Estimates for ideal, clean interfaces

We ran ML-r2SCAN+rVV10 on the R-3 CaMgC2O6(10-11)/P63/mmc BaNiO3(10-10) interface and found that its W_sep is 0.93 J m⁻².
We ran ML-r2SCAN+rVV10 on Fm-3m LuS(100) on R-3m LiPb(10-11) and found that its W_sep is 0.99 J m⁻².
When P63/mmc K3P(0001) on Amm2 BaTiO3(100) is calculated with ML-r2SCAN+rVV10, the W_sep is 0.85 J m⁻².
When Al(001) on CaCO3(10−14) (calcite structure) is calculated with ML-r2SCAN+rVV10 (remark: this method failed a lab check: a work of adhesion's change between two substrates), the W_sep is 0.53 J m⁻².
When the P21/m ZrS3(001)/I-42m NiSi3P4(102) interface is calculated with ML-r2SCAN+rVV10, the W_sep is 0.27 J m⁻².
When Im-3m W(110) on Pm-3m ZrRh3(100) is calculated with ML-r2SCAN+rVV10, the W_sep is 5.58 J m⁻².
When the Pnma Cr3C2(001)/Fd-3m MgRh2O4(100) interface is calculated with ML-r2SCAN+rVV10 (remark: this method failed a lab check: work of separation), the W_sep is 4.05 J m⁻².
We ran ML-r2SCAN+rVV10 on P4/mmm PdHg(101) on P-3m1 SnS2(0001) (remark: this method failed a lab check: work of separation) and found that its W_sep is 0.74 J m⁻².